Estimates, from a fitted model

For each compound: ML-estimated bulk modulus K [GPa]; ML-estimated fusion temperature [K]; ML-estimated Debye temperature [K]; ML-estimated formation enthalpy [eV/atom]
Ba3Na6Ta0.04Nb1.96O11: 71 1632 368 -2.6
NdP5H4O8: 30.2 715 327 -1.9
Sr2MgHf2O7: 152 2465 491 -3.6
Ni0.85Rh0.15: 192 1651 431 -0.02
Te3N2: 27.2 629 172 0.44
CuGe3O7: 91 1474 449 -1.7
ZrVO4: 203 2213 596 -3.1
BaMn4C3: 108 1758 423 -0.15
HoMgN3 (space group Pnma): 131 1594 495 -1.0
P1.4As0.6O3: 17.2 585 271 -1.9
Mn3Au: 88 1496 294 -0.11
TiZnSiO5: 140 1544 582 -2.8
KSeNS2: 14.2 509 188 -0.28
CsO3: 15.9 573 152 -0.68
SrNi2Sb0.12P1.88: 74 1527 330 -0.8
Cs4Cd2Sn3Br12Cl8: 12.0 645 125 -1.4
GeN (space group Fm-3m): 155 1310 508 0.04
YHfSb: 85 2275 232 -0.9
CoFeSiTb: 117 1570 356 -0.53
Na24P136: 20.8 687 279 -0.19
Ca2Ni5: 104 1304 347 -0.20
Zr5B6: 188 2608 661 -0.9
K1.04Na0.96MgC2O6: 56 1046 474 -2.1
Hf5O8: 199 2549 426 -3.5
NbSiP4: 140 1534 595 -0.55
RuS1.93O0.04: 192 1870 543 -0.70
KMoNO5: 26.1 745 254 -1.5
RuNO4: 34.5 640 289 -0.52
MnP2S2O4F12: 13.5 396 212 -2.3
Co0.05Mg0.95O: 166 2565 902 -3.0
Li3Gd2EuAs3O13: 96 1513 407 -2.6
CsCrS2: 44.1 1429 249 -1.2